Surrogate-model predictions

Q: What does ML-predicted r²SCAN+rVV10 give for cubic FeCo(110) deposited on orthorhombic Sr2Sn(001) (remark: this method failed a lab check: work of separation)?
A: The work of separation W_sep is 1.86 J m-2.

Task: estimate the ML-predicted r²SCAN+rVV10 result for Pm-3m TbZn(110) on I4/mmm Ba4Sb2O(001) (remark: this method failed a lab check: work of separation).
Answer: work of separation W_sep 1.08 J m-2

Q: What does ML-predicted r²SCAN+rVV10 give for I41/amd TiO2(112) on Cmcm Gd3NbO7(010)?
A: The work of separation W_sep is 1.72 J m-2.

Q: What does ML-predicted r²SCAN+rVV10 give for monoclinic Ni3Sn4(001) deposited on rhombohedral NaYS2(10-14) (remark: this method failed a lab check: work of separation)?
A: The work of separation W_sep is 0.73 J m-2.

Q: What does ML-predicted r²SCAN+rVV10 give for P63/mmc Nb4AlC3(0001) on P63/mmc PtSn(10-10)?
A: The work of separation W_sep is 3.05 J m-2.

Task: estimate the ML-predicted r²SCAN+rVV10 result for ε-Cu15Si4(110) deposited on cubic Na2Se(110) (remark: this method failed a lab check: work of separation).
Answer: work of separation W_sep 1.26 J m-2

Task: estimate the ML-predicted r²SCAN+rVV10 result for antiperovskite Ti3AlC(100) deposited on tetragonal KN3(001) (remark: this method failed a lab check: work of separation).
Answer: work of separation W_sep 1.67 J m-2

Task: estimate the ML-predicted r²SCAN+rVV10 result for I4/mmm TaNi2(110) on Pm-3m MgAu(111).
Answer: work of separation W_sep 2.94 J m-2

Task: estimate the ML-predicted r²SCAN+rVV10 result for Fd-3m Mg2GeO4(110) on Pnma CaZrO3(100).
Answer: work of separation W_sep 3.25 J m-2

Task: estimate the ML-predicted r²SCAN+rVV10 result for ferroelectric orthorhombic ZrO2(100) deposited on tetragonal HfO2(001).
Answer: work of separation W_sep 2.64 J m-2

Q: What does ML-predicted r²SCAN+rVV10 give for orthorhombic Pt2Ge3(100) deposited on tetragonal Y2Ge2O7(100) (remark: this method failed a lab check: work of separation)?
A: The work of separation W_sep is 1.19 J m-2.

Task: estimate the ML-predicted r²SCAN+rVV10 result for orthorhombic Cr3C2(001) deposited on pyrochlore La2Sn2O7(100) (remark: this method failed a lab check: work of separation).
Answer: work of separation W_sep 2.02 J m-2

Task: estimate the ML-predicted r²SCAN+rVV10 result for rhombohedral Ni3Se2(10-11) deposited on cubic AgSbF6(100) (remark: this method failed a lab check: work of separation).
Answer: work of separation W_sep 0.71 J m-2

Q: What does ML-predicted r²SCAN+rVV10 give for hexagonal Ru(10-10) deposited on orthorhombic Pd3S(111)?
A: The work of separation W_sep is 3.8 J m-2.

Q: What does ML-predicted r²SCAN+rVV10 give for R-3m Bi(01-12) on P63/mmc BN(0001) (remark: this method failed a lab check: work of separation)?
A: The work of separation W_sep is 0.32 J m-2.

Task: estimate the ML-predicted r²SCAN+rVV10 result for Fm-3m VN(100) on P41212 Ti5Si4(001).
Answer: work of separation W_sep 3 J m-2

Q: What does ML-predicted r²SCAN+rVV10 give for TiSi2(010) (Cmcm) deposited on cubic La(100)?
A: The work of separation W_sep is 2.79 J m-2.

Task: estimate the ML-predicted r²SCAN+rVV10 result for orthorhombic BaBr2(101) deposited on monoclinic MgV2O6(10-1).
Answer: work of separation W_sep 0.37 J m-2

Task: estimate the ML-predicted r²SCAN+rVV10 result for a Zn(0001)/Ta-terminated CuAl2-structured Ta2B(001) stack (remark: this method has passed no lab check, and failed one on pairs that react).
Answer: work of separation W_sep 3.12 J m-2

Q: What does ML-predicted r²SCAN+rVV10 give for tetragonal V8N(110) deposited on hexagonal TaS2(0001)?
A: The work of separation W_sep is 2.94 J m-2.

Q: What does ML-predicted r²SCAN+rVV10 give for cubic TiIr3(110) deposited on pyrochlore La2Zr2O7(110) (remark: this method failed a lab check: work of separation)?
A: The work of separation W_sep is 1.51 J m-2.

Q: What does ML-predicted r²SCAN+rVV10 give for F-43m NiMnSb(110) on P42/mnm GeO2(110) (remark: this method failed a lab check: work of separation)?
A: The work of separation W_sep is 1.19 J m-2.

Q: What does ML-predicted r²SCAN+rVV10 give for CsCl-type NdZn(100) deposited on fcc Cu(111)?
A: The work of separation W_sep is 2.56 J m-2.

Task: estimate the ML-predicted r²SCAN+rVV10 result for cubic SrSe(100) deposited on cubic CaS(100).
Answer: work of separation W_sep 0.4 J m-2

Task: estimate the ML-predicted r²SCAN+rVV10 result for C15 MgCu2(100) deposited on bcc Na(111).
Answer: work of separation W_sep 1.29 J m-2

Task: estimate the ML-predicted r²SCAN+rVV10 result for WC-type ZrTe(10-11) deposited on tetragonal W5Si3(100).
Answer: work of separation W_sep 2.5 J m-2

Q: What does ML-predicted r²SCAN+rVV10 give for orthorhombic NbB(010) deposited on anti-ThCr2Si2-type Gd2BiO2(103)?
A: The work of separation W_sep is 2.61 J m-2.

Task: estimate the ML-predicted r²SCAN+rVV10 result for B2 ErMg(110) deposited on cubic ZnS(110) (remark: this method failed a lab check: work of separation).
Answer: work of separation W_sep 2.08 J m-2

Task: estimate the ML-predicted r²SCAN+rVV10 result for cubic C(110) deposited on tetragonal CuGaTe2(110).
Answer: work of separation W_sep 2.05 J m-2

Task: estimate the ML-predicted r²SCAN+rVV10 result for cubic Li2Te(110) deposited on tetragonal Cu2HgGeS4(110).
Answer: work of separation W_sep 0.56 J m-2

Task: estimate the ML-predicted r²SCAN+rVV10 result for AuCu3-type TmIn3(111) deposited on rhombohedral ScCl3(0001) (remark: this method failed a lab check: work of separation).
Answer: work of separation W_sep 0.39 J m-2

Task: estimate the ML-predicted r²SCAN+rVV10 result for R-3m PtCoO2(0001) on P6/mmm YCo5(0001).
Answer: work of separation W_sep 5.94 J m-2